Values estimated by a neural network for materials that may not exist (not first-principles results)

When Ra₂Sr₂BiSbO (space group No. 107) (300 K) is calculated with ML-r²SCAN+rVV10, the anharmonic phonon line width in % of frequency (heat-capacity-weighted average) is 3.32.

We ran ML-r²SCAN on Ag₂CdSiS₄ (space group No. 121) (300 K) and found that its anharmonic phonon line width in % of frequency (heat-capacity-weighted average) is 5.91.

When CsBiMoSe₅ (space group No. 143) (300 K) is calculated with ML-r²SCAN, the anharmonic phonon line width in % of frequency (heat-capacity-weighted average) is 4.03.

When ordered Cs₁.₅Rb₄.₅TeO₆ (space group No. 21) (300 K) is calculated with ML-r²SCAN, the anharmonic phonon line width in % of frequency (heat-capacity-weighted average) is 6.04.

When Sr₂Mo₂O₅F₁₀ (space group No. 42) (300 K) is calculated with ML-r²SCAN, the anharmonic phonon line width in % of frequency (heat-capacity-weighted average) is 7.35.

We ran ML-r²SCAN on Ge3Sb4O12 (space group I-43d) (at 300 K) and found that its anharmonic phonon line width in % of frequency (heat-capacity-weighted average) is 2.38.

We ran ML-r²SCAN+U on BaMn₂F₆ (space group No. 136) (300 K) and found that its anharmonic phonon line width in % of frequency (heat-capacity-weighted average) is 6.10.

When Rb₃RhSi₄ (space group No. 59) (300 K) is calculated with ML-r²SCAN, the anharmonic phonon line width in % of frequency (heat-capacity-weighted average) is 4.12.

When Fr₃MoF₆ (space group No. 164) (300 K) is calculated with ML-r²SCAN+U, the anharmonic phonon line width in % of frequency (heat-capacity-weighted average) is 7.67.

We ran ML-r²SCAN on YMgCuP2 (space group P3m1) (at 300 K) and found that its anharmonic phonon line width in % of frequency (heat-capacity-weighted average) is 4.06.

We ran ML-r²SCAN on CaMgAsF (space group P4/nmm) (at 300 K) and found that its anharmonic phonon line width in % of frequency (heat-capacity-weighted average) is 2.82.

When Th3Ag3Sb4 (space group I-43d) (at 300 K) is calculated with ML-r²SCAN, the anharmonic phonon line width in % of frequency (heat-capacity-weighted average) is 1.05.

We ran ML-r²SCAN on GeZn4O5 (space group P3m1) (at 300 K) and found that its anharmonic phonon line width in % of frequency (heat-capacity-weighted average) is 1.87.

We ran ML-r²SCAN on BaGeB₂S₆ (space group No. 1) (300 K) and found that its anharmonic phonon line width in % of frequency (heat-capacity-weighted average) is 1.20.

We ran ML-r²SCAN+U on CaFe2Ge4O12 (space group C2) (at 300 K) and found that its anharmonic phonon line width in % of frequency (heat-capacity-weighted average) is 2.12.

When Li2InI3 (space group Cmcm) (at 300 K) is calculated with ML-r²SCAN+rVV10, the anharmonic phonon line width in % of frequency (heat-capacity-weighted average) is 7.90.

We ran ML-r²SCAN+U on InCrF6 (space group R-3) (at 300 K) and found that its anharmonic phonon line width in % of frequency (heat-capacity-weighted average) is 2.62.

We ran ML-r²SCAN+rVV10 on Ba₂MgSnSe₅ (space group No. 36) (300 K) and found that its anharmonic phonon line width in % of frequency (heat-capacity-weighted average) is 4.35.

We ran ML-r²SCAN on CsZn(HSeO₃)₂F (space group No. 13) (300 K) and found that its anharmonic phonon line width in % of frequency (heat-capacity-weighted average) is 5.21.

We ran ML-r²SCAN+rVV10 on ordered Ba₀.₂Sr₀.₈S (space group No. 139) (300 K) and found that its anharmonic phonon line width in % of frequency (heat-capacity-weighted average) is 1.40.

We ran ML-r²SCAN+U on BNbO4 (space group Imma) (at 300 K) and found that its anharmonic phonon line width in % of frequency (heat-capacity-weighted average) is 1.61.

We ran ML-r²SCAN on KCr(SeO₄)₂ (space group No. 148) (300 K) and found that its anharmonic phonon line width in % of frequency (heat-capacity-weighted average) is 4.32.

We ran ML-r²SCAN+rVV10 on ordered CaTe₀.₇₅S₀.₂₅ (space group No. 47) (300 K) and found that its anharmonic phonon line width in % of frequency (heat-capacity-weighted average) is 1.89.

We ran ML-r²SCAN+rVV10 on ordered Mg₀.₈Zn₀.₂S (space group No. 156) (300 K) and found that its anharmonic phonon line width in % of frequency (heat-capacity-weighted average) is 0.82.

When NaTl₃Al₄Te₂O₁₂ (space group No. 12) (300 K) is calculated with ML-r²SCAN, the anharmonic phonon line width in % of frequency (heat-capacity-weighted average) is 4.35.

When ordered Hf₀.₅Zr₁.₅N₂O (space group No. 194) (300 K) is calculated with ML-r²SCAN, the anharmonic phonon line width in % of frequency (heat-capacity-weighted average) is 1.88.

We ran ML-r²SCAN on strontium chromate (space group No. 141) (300 K) and found that its anharmonic phonon line width in % of frequency (heat-capacity-weighted average) is 3.32.

When Y₃NiInS₇ (space group No. 12) (300 K) is calculated with ML-r²SCAN, the anharmonic phonon line width in % of frequency (heat-capacity-weighted average) is 3.14.

We ran ML-r²SCAN+rVV10 on CrPSeO₃ (space group No. 12) (300 K) and found that its anharmonic phonon line width in % of frequency (heat-capacity-weighted average) is 1.00.

We ran ML-r²SCAN on SrTaBiAsPO₁₀ (space group No. 2) (300 K) and found that its anharmonic phonon line width in % of frequency (heat-capacity-weighted average) is 3.60.

We ran ML-r²SCAN on lanthanum fluoride (space group No. 176) (300 K) and found that its anharmonic phonon line width in % of frequency (heat-capacity-weighted average) is 3.11.

We ran ML-r²SCAN+rVV10 on HgGa2Te4 (space group I-4) (at 300 K) and found that its anharmonic phonon line width in % of frequency (heat-capacity-weighted average) is 1.53.